Compound	Symmetry	Method	Remark	Result
a-La-Bi-P-Al-O (cation ratio La:Bi:P:Al = 34:27:23:16)	-	ML-r2SCAN	a learned potential made the glass	ε(0) 17
stack with a mixed oxide of samarium (75%) and barium (25%) between amorphous SiO2 and amorphous HfO2	-	ML-r2SCAN	a learned potential made the glass; this method failed a lab check; the HfO2 is largely crystalline	V_th shift -0.79 V
LaYHf2BiSb	Amm2	ML-r2SCAN	-	G 43 GPa
FrNpF8	P4/nmm	ML-HSE06	-	estimated bandgap energy 3.2 eV